The following values are all machine-learning estimates of the named functional's results, rather than calculations or measurements. Some random noise has been added.

The complex binding energy (energy cost of separating the pair) for neutral pair from neutral constituents for Mo on Ge's site next to Pd on Ge's site in diamond-cubic Ge (Fd-3m), according to surrogate HSE, is 0.7 eV.
The surrogate r²SCAN segregation energy (energy change on moving the dopant from inside the semiconductor to its most stable interface site) for one cobalt atom in an interstitial position placed at the TaC-on-Ge(110) interface (remark: an idealized interface) is -2.8 eV.
In surrogate HSE, the complex binding energy for neutral pair from neutral constituents (> 0 is attractive) associated with C on Si's site next to Mn on Ge's site in zinc-blende SiGe (F-43m, an ordered alloy) is 0.81 eV.
Using surrogate HSE, we find that the binding energy E<sub>b</sub> (neutral defects, positive = bound) for the Y<sub>Zn</sub>-H<sub>i</sub> associate in zinc-blende ZnSe is about 1.5 eV.
The table lists the surrogate HSE trapping energy (energy released when the neutral cluster binds one more neutral interstitial) for the defect in germanium (Ge) made by adding interstitial chromium to a vacancy with three P on neighbouring lattice sites as 3.2 eV.
In this work, the binding energy (cost of moving the two defects far apart, all species neutral) for gold substituting for Mo with lanthanum on the Mo sublattice as its nearest neighbour in 1L MoS2 at the surrogate HSE level is 1.1 eV.
The surrogate r2SCAN+rVV10 functional places the film-substrate work of separation (including relaxation, with the impurity remaining on the surface where it is more stable) for Co(0001) deposited over a sheet density of 1.0e15 nitrogen atoms per cm² on MgGa2O4(001) (remark: this method failed a lab check: a work of adhesion's change between two substrates) at 0.7 J m⁻².
We consider C on O's site next to C on O's site in α-Al2O3 (R-3c), for which the surrogate HSE pair binding energy (energy released on pairing) for neutral pair from neutral constituents is 2.3 eV.
Modelling the Ir(111)/MoB2(01-12) stack with oxygen at 0.57 monolayer coverage between the layers (remark: not checked against measurements) with surrogate r²SCAN, one finds that the film-substrate work of separation (including relaxation, with the impurity remaining on the surface where it is more stable) is about 0.7 J m⁻².
For a single boron interstitial held at a vacancy decorated with three N on adjacent substitutional sites in diamond cubic Si (#227), surrogate HSE gives the trap binding energy (last interstitial only, all species neutral, positive if trapped) as 2.9 eV.
Turning to chlorine at an interstitial site bound to a complex of one vacancy and two Se on adjoining lattice sites in diamond-cubic Ge (Fd-3m), the surrogate HSE sequential binding energy (energy with which the preformed neutral cluster holds one further neutral interstitial) amounts to 3.03 eV.
What does surrogate HSE give for the E_b for neutral pair from neutral constituents (energy cost of separating the pair) of H on Si's site next to Re on Si's site in zinc-blende SiGe (F-43m, an ordered alloy)? 0.7 eV.
We consider a Fe dopant on a Si site neighboring an interstitial vanadium atom in zinc-blende SiGe (an ordered alloy), for which the surrogate HSE binding energy (positive if they attract) (between neutral defects) is about 2.6 eV.
The surrogate HSE value of the binding energy (positive if they attract) (between neutral defects) for Ba on Si's site next to interstitial Pt in diamond cubic Si (Fd-3m) is 2.5 eV.
Within surrogate r²SCAN, the segregation energy (minimum dopant energy over interface sites minus its energy within the semiconductor) for an extra tungsten atom between lattice sites in the interfacial region of Mo (bcc)/Si(111) (remark: an idealized interface) comes to -2.2 eV.
The surrogate r²SCAN relaxed separation work (lower of the values for leaving the impurity on the film or on the substrate) for an interface holding manganese at 0.45 monolayer coverage between Ag(001) and Ti2N(101) (remark: not checked against measurements) is about 2.45 J m⁻².
Based on surrogate r2SCAN+rVV10, the relaxed interfacial work of separation for an interface holding 12.7 atoms of sulfur per square nanometre between RuAl(110) and YB2(10-11) (remark: this method has passed no lab check, and failed one on pairs that react) is estimated at 2.0 J m⁻².
